compound	symmetry	functional	result
Ba4Sb2Se	Cc	ML-r2SCAN+rVV10	estimated band gap 1.3 eV
HfZrBiP	P-3m1	ML-r2SCAN	enthalpy of formation -1.0 eV atom⁻¹